Al2Cu5Sc (P4/mmm) by ML-DFT (r2SCAN) → interband ε2 (0.5 eV) 46
SeSr6Te5 (C2/m) by ML-r2SCAN+rVV10 shifted to the HSE06 gap → birefringence at 589 nm 0.0017